Surrogate-model predictions

## Te2SO7(110) on a Rb2S(111) substrate
surrogate r2SCAN+rVV10 results
work of separation: 0.45 J/m²

## Ti5Al2C3(0001) on a Ti3AlC2(0001) substrate
surrogate r2SCAN+rVV10 results
work of separation: 4.61 J/m²

## Hf5Si3(10-10) on a Cs(110) substrate
surrogate r2SCAN+rVV10 results
work of separation: 0.85 J/m²

## P-3m1 HfSe2(0001) on Pnma YCuS2(100)
surrogate r2SCAN+rVV10 results
work of separation: 0.27 J/m²

## TbAs(100) on an Y5Ge3(10-10) substrate
surrogate r2SCAN+rVV10 results
work of separation: 1.84 J/m²

## Bi2Ir2O7(100) on a Ba4As2O(001) substrate
surrogate r2SCAN+rVV10 results
remark: this method failed a lab check: work of separation
work of separation: 2.4 J/m²

## CuS(0001) on a TmMg(110) substrate
surrogate r2SCAN+rVV10 results
work of separation: 3.42 J/m²

## P4/nmm SnO(001) on R-3m Sr2NI(11-20)
surrogate r2SCAN+rVV10 results
work of separation: 0.3 J/m²

## Ti5Se4(100) on a Mg2Sn(110) substrate
surrogate r2SCAN+rVV10 results
remark: this method failed a lab check: work of separation
work of separation: 0.63 J/m²

## Ta4N5(001) on a Ca4Sb2O(001) substrate
surrogate r2SCAN+rVV10 results
remark: this method failed a lab check: work of separation
work of separation: 1.66 J/m²

## Fm-3m ScS(100) on P42/nmc HfO2(100)
surrogate r2SCAN+rVV10 results
remark: this method failed a lab check: work of separation
work of separation: 1.22 J/m²

## Pnma NiSi(001) on Pnma Co2Si(001)
surrogate r2SCAN+rVV10 results
work of separation: 3.93 J/m²